CuAlCl4 (P-42c), Cd on Cu's site
functional: ML-r2SCAN with HSE06 band edges
remark: further charges may be stable
transition level above valence band (0/-1): 3.27 eV

Bi4 O11 V2 (P-1), Ir replacing vanadium (Ir_{V})
functional: ML-r2SCAN with HSE06 band edges
remark: further charges may be stable
transition level above valence band (0/-1): 1.72 eV

Be1 C1 N2 (I-42d), Li replacing Be (LiBe)
functional: ML-DD-RSH-CAM
remark: further charges may be stable
transition level above valence band (0/-1): 1.65 eV

Al10 B12 Ba8 O41 (P-1), N replacing O (NO)
functional: ML-DD-RSH-CAM
remark: further charges may be stable
transition level above valence band (0/-1): 4.62 eV

Al1 As6 Ga2 In3 (P6_3/mmc), As interstitial (As_{i})
functional: ML-r2SCAN with HSE06 band edges
remark: further charges may be stable
transition level above valence band (0/-1): 0.49 eV

copper tantalum telluride (P-43m, no. 215), substitutional dysprosium on the copper site
functional: ML-HSE06
remark: further charges may be stable; 4f levels left out
transition level above valence band (0/-1): 1.65 eV

Ruddlesden-Popper K3Zn2F7, Ir replacing Zn (IrZn)
functional: ML-DD-RSH-CAM
remark: further charges may be stable
transition level above valence band (0/-1): 8.90 eV

As2 Ca1 O4 (Pmna), H at an interstitial site (H_{i})
functional: ML-DD-RSH-CAM
remark: further charges may be stable
transition level above valence band (0/-1): 4.16 eV

MgP2 (P41212), P vacancy
functional: ML-DD-RSH-CAM
remark: further charges may be stable
transition level above valence band (0/-1): 1.56 eV

Al2 La4 O9 (P2_1/c), Mg replacing La (MgLa)
functional: ML-r2SCAN with HSE06 band edges
remark: further charges may be stable
transition level above valence band (0/-1): 1.41 eV

Ge1 O4 Zr1 (I4_1/amd), O monovacancy (VO)
functional: ML-r2SCAN with HSE06 band edges
remark: further charges may be stable
transition level above valence band (0/-1): 5.17 eV

Cd(NH3)CO3 (Pna2_1), N-on-O antisite defect (NO)
functional: ML-DD-RSH-CAM
remark: further charges may be stable
transition level above valence band (0/-1): 4.31 eV

KBiP2S6 (P1), K on Bi's site
functional: ML-HSE06
remark: further charges may be stable
transition level above valence band (0/-1): 0.61 eV

Ge1 In1 P1 (P3m1), Ge monovacancy (VGe)
functional: ML-r2SCAN with HSE06 band edges
remark: further charges may be stable
transition level above valence band (0/-1): 0.49 eV

Al1 Ge1 P1 (P3m1), O replacing P (OP)
functional: ML-HSE06
remark: further charges may be stable
transition level above valence band (0/-1): 0.55 eV

BaAl4O7 (Pmn21), Eu on Al's site
functional: ML-HSE06
remark: further charges may be stable
transition level above valence band (0/-1): 4.24 eV